Ca2Pt3Sn4 (space group I4/mmm) by ML-r2SCAN -> estimated band-gap energy 0.0 eV